Within ML-HSE06, TlCrF4(11-2) surface (space group C2/c, no. 15) (from the bulk band edges) is found to have an ionization energy of 7.35 eV.
ordered PaBr3.75Cl1.25 (space group I2_13, no. 199) was studied in ML-r2SCAN+rVV10 (remark: without LO-TO splitting), where its maximum zone-center phonon frequency (no LO-TO splitting) equals 269 cm-1.
Within ML-r2SCAN+rVV10 with HSE06 band edges, the Pt(110)–monolayer BiOBr interface (remark: this method failed a lab check) is found to have a φ_Bn of -0.24 eV.
Within ML-r2SCAN+rVV10, YIrSi(210) surface (space group Pnma, no. 62) is found to have a workfunction of 3.69 eV.